Estimated by a model fitted to DFT

Crystal; Functional; Remark; Interfacial work of separation [J/m^2]
cubic DyH2(110)/TiSi2(021) [Cmcm] junction; ML-r²SCAN+rVV10; -; 1.9
Ti(0001)/MoN(0001); ML-r²SCAN+rVV10; this method has passed no lab check, and failed one on pairs that react; 5.9
rock-salt MgO(100)/tetragonal FeGa3(101) junction; ML-r²SCAN+rVV10; -; 0.6
monoclinic Pt3Si(110)/orthorhombic Mo2C(010) junction; ML-r²SCAN+rVV10; -; 4.3